# Values estimated by a neural network for possibly hypothetical materials (not calculations)

ML-r2SCAN with HSE06 band edges gives a substitutional niobium impurity at the zirconium site in Zr7Ba2O16 in R-3, No. 148 (remark: further charges may be stable) a (0/-) charge transition level above the VBM of 4.66 eV.
ML-r²SCAN gives a substitutional chromium impurity at the aluminum site in Al2O3 in R-3c, No. 167 (remark: further charges may be stable) a (0/-) charge transition level above the VBM of 6.23 eV.
ML-r2SCAN with HSE06 band edges gives a substitutional chromium impurity at the arsenic site in tetragonal As2O5 (remark: further charges may be stable) a (0/-) charge transition level above the VBM of 3.02 eV.
ML-r2SCAN+rVV10 with HSE06 band edges gives Pb on Bi's site in Bi3InSn2Se8 in C2/m (remark: further charges may be stable) a (0/-) charge transition level above the VBM of 0.00 eV.